Estimated by a model fitted to DFT

fcc Ag(110)/defect chalcopyrite ZnAl₂Te₄(100) stack by surrogate r²SCAN+rVV10 (remark: this method failed a lab check: work of separation) → work of separation 0.71 J/m²
tetragonal Sr₂ZnN₂(001)/cubic Cu₃VS₄(100) stack by surrogate r²SCAN+rVV10 → work of separation 1.39 J/m²
cubic Yb(100)/hexagonal Ru(101̄0) stack by surrogate r²SCAN+rVV10 → work of separation 3.09 J/m²
Ni₂Si(100) with a Re(0001) overlayer by surrogate r²SCAN+rVV10 (remark: this method has passed no lab check, and failed one on pairs that react) → work of separation 4.44 J/m²